Machine-learning estimates, not calculations

- Pn-3m SiC2N4(100) on Cmce P(010): surrogate r2SCAN+rVV10 work of separation 0.25 J/m²
- film of Co2MnSi (111) on BaZnOS (110): surrogate r2SCAN+rVV10 (remark: this method failed a lab check: work of separation) work of separation 2.11 J/m²
- film of TaN (10-10) (P-6m2) on CaGa4O7 (100): surrogate r2SCAN+rVV10 (remark: this method failed a lab check: work of separation) work of separation 1.67 J/m²
- film of CoSi2 (110) on Dy2O3 (110): surrogate r2SCAN+rVV10 (remark: this method failed a lab check: work of separation) work of separation 1.71 J/m²